Formula & Symmetry & System & Method & Remark & Result \\
\hline
P-31m SrSb2O6(10-12) on P21/m ZrSe3(001) & - & - & ML-r²SCAN+rVV10 with HSE06 band edges & - & band offset VBM(SrSb$_{2}$O$_{6}$) − VBM(ZrSe$_{3}$) -2.40 eV \\
Pd3Pb & Pm-3m & - & ML-r2SCAN & - & plasma frequency ω$_{p}$ 1.93 eV \\
ZrRuSi on a diamond(110) substrate & - & - & ML-r2SCAN & - & interface energy 3.89 J/m^2 \\
Mg$_{2}$BeSeS$_{2}$(010) & Cmc2$_{1}$, orthorhombic & from the bulk band edges & ML-r²SCAN+rVV10 & - & IP 6.58 eV \\
YMn2N3 & Immm & neutral N vacancy, N-rich & ML-r2SCAN & - & formation enthalpy 0.86 eV \\
SbSe & P-3m1 & - & ML-r²SCAN+D4 & - & compression modulus 32.3 GPa \\
Mg$_{2}$HfTi$_{2}$CN$_{4}$ & Immm, orthorhombic & - & ML-r2SCAN & - & shear modulus μ 176 GPa \\
ThNiAsN & P4/nmm, tetragonal & - & ML-HSE06 with spin-orbit coupling where it matters, over all directions & - & average electron effective mass 0.42 m0 \\
BaNi$_{3}$P$_{7}$(312) & Imm2, orthorhombic & - & ML-r2SCAN & - & E$_{ads}$(H) from r2SCAN -0.35 eV \\
Mg$_{2}$GaC$_{4}$N & P2, monoclinic & point defect Si$_\text{Ga}$ & ML-r²SCAN with HSE06 band edges & further charges may be stable & ε(+/0) − E$_{v}$ 1.87 eV \\
C$_{10}$H$_{6}$SnN$_{4}$NiS$_{4}$ & P4$_{2}$/mmc, tetragonal & - & ML-r²SCAN+rVV10 & - & compression modulus 19.9 GPa \\
Pnma BaSi$_{2}$O$_{5}$(100)/I4/mmm Li$_{2}$CN$_{2}$(101) & - & - & ML-r²SCAN+rVV10 & this method failed a lab check & ideal work of separation 0.70 J/m^2 \\
Hf2Ga3 on H-terminated diamond(001) & - & - & ML-r2SCAN & - & interface energy 1.81 J/m^2 \\
CaTeO$_{4}$ & P2/c, monoclinic & - & ML-r2SCAN & - & hole effective mass 3.7 m0 \\
K$_{5}$In$_{3}$SnI$_{6}$F$_{6}$ & R32, rhombohedral & - & ML-r²SCAN+rVV10 & - & hole effective mass 1.94 m0 \\
BaPa$_{3}$Sb$_{4}$ & Amm2, orthorhombic & - & ML-r²SCAN+rVV10 & - & estimated band gap 0.00 eV \\
Al$_{18}$Ga$_{65}$H$_{17}$ glass (2.109 g/cc) & - & - & ML-r2SCAN & a learned potential made the glass & static k value 17.8 \\
Cr(110) bonded to TiAl-terminated Ti$_{3}$AlC(111) & - & - & ML-r²SCAN+rVV10 & this method failed a lab check & ideal work of separation 4.61 J/m^2 \\
MnSi(11$\bar{2}$0) & P6/mmm, hexagonal & - & ML-RPBE & - & DFT-RPBE CO adsorption energy -1.36 eV \\
GaSiS$_{3}$ & R3c, rhombohedral & - & ML-r2SCAN & - & compression modulus 34.4 GPa \\
Mg$_{3}$CuSn$_{3}$ & P$\bar{1}$, triclinic & - & ML-r2SCAN & - & compression modulus 52 GPa \\
Al$_{0.75}$Ga$_{0.25}$As/AlAs$_{0.4375}$Sb$_{0.5625}$ heterostructure grown on AlAs(001) & - & - & ML-HSE06 + SOC & this method failed a lab check & band offset VBM(Al$_{0.75}$Ga$_{0.25}$As) − VBM(AlAs$_{0.4375}$Sb$_{0.5625}$) -0.74 eV \\
RuP$_{4}$ & P$\bar{1}$, triclinic & - & ML-evGW0 & - & estimated band gap 1.59 eV \\
Te$_{0.56}$Hf$_{0.39}$Pb$_{0.05}$O$_{1.95}$ glass & - & - & ML-r²SCAN+rVV10 & a learned potential made the glass & density (d) 6.71 g/cc \\